TiC contact to Ge(110) / ML-r²SCAN with HSE06 band edges (remark: this method failed a lab check) / n-type Schottky barrier 0.5 eV
Si3TcSb4IrOs2(101) (I4) / ML-r²SCAN+rVV10 / ionisation energy 4.9 eV
PtFe2ZnTiO8 (C2/c) / ML-r²SCAN+U / shear modulus 63 GPa
Ba3Sm4O9 (R-3c), (10-14) surface, from the bulk band edges / ML-r2SCAN (remark: 4f levels left out) / ionisation energy 4.1 eV
melt-quenched amorphous silicon aluminum oxynitride (Si0.71Al0.29O1.467N0.259) / ML-r²SCAN+rVV10 (remark: a learned potential made the glass) / mass density ρ_m 2.6 g/cm³
Ba8ZrTi7O24 (I4mm), O migration by the vacancy mechanism, charge: -2, path: the easiest / ML-r²SCAN on a learned potential's paths / migration barrier 0.7 eV
B2 HoRh(110) on top of tetragonal SnO2(100) / ML-r²SCAN+rVV10 (remark: this method failed a lab check) / work per unit area to separate the interface into two free surfaces 3.4 J/m²
Pb2CdPuO6 (C2/m) / ML-r²SCAN+U (remark: without LO-TO splitting) / highest Γ-point phonon frequency 652 cm-1
ScSiTe3(11-20) (R-3), from the bulk band edges / ML-HSE06 / ionisation energy 5.8 eV
MoScN3(010) (Pna2_1) / ML-r2SCAN / ionisation energy 6.1 eV
GaAu5Ca (Immm) / ML-r2SCAN / formation enthalpy -0.4 eV per atom
Cr2Sr3Te6 (R-3c), T = 300 K / ML-r2SCAN / phonon thermal conductivity of the isotopically pure crystal 1.0 W m⁻¹ K⁻¹